Output of a DFT surrogate for materials that may not exist (not first-principles results)

When the (010) surface of HgNb2O6 (Pbcn, #60) is calculated with ML-r2SCAN, the ionization potential is 8.0 eV. We ran ML-r2SCAN+rVV10 on glassy Bi0.48Ga0.23Se0.29 (remark: a learned potential made the glass) and found that its density is 6.7 g/cm³.